Estimated by a model fitted to DFT

IrGe₄(10-11)/PdSb₂(100) interface by ML-predicted r²SCAN+rVV10 -> work of separation 1.5 J/m2
I4/mmm In(101) on Pm-3m NdB6(111) by ML-predicted r²SCAN+rVV10 -> work of separation 1 J/m2
Hf₅Si₃(0001)/AuZn(111) interface by ML-predicted r²SCAN+rVV10 -> work of separation 3.9 J/m2
Ir(110)/Nb₃S₄(10-10) interface by ML-predicted r²SCAN+rVV10 -> work of separation 2.9 J/m2
Zr(0001)/K(110) interface by ML-predicted r²SCAN+rVV10 -> work of separation 0.9 J/m2
Cu₃Al(001)/Ca₂Si(100) interface by ML-predicted r²SCAN+rVV10 (remark: this method failed a lab check: work of separation) -> work of separation 1.5 J/m2
La₂O₂Te(102)/orthorhombic CsPbBr₃(010) interface by ML-predicted r²SCAN+rVV10 -> work of separation 0.8 J/m2
TmTl(111)/Mo₂C(010) interface by ML-predicted r²SCAN+rVV10 -> work of separation 3.3 J/m2
LaSeF(10-12)/cubic ZrO₂(111) interface by ML-predicted r²SCAN+rVV10 -> work of separation 1 J/m2
In(110)/Ti₅Se₄(100) interface by ML-predicted r²SCAN+rVV10 -> work of separation 1.1 J/m2
Ca(111)/ZrC(110) interface by ML-predicted r²SCAN+rVV10 (remark: this method has passed no lab check, and failed one on pairs that react) -> work of separation 2.7 J/m2
V₂GaC(0001)/fcc Co(111) interface by ML-predicted r²SCAN+rVV10 -> work of separation 5.5 J/m2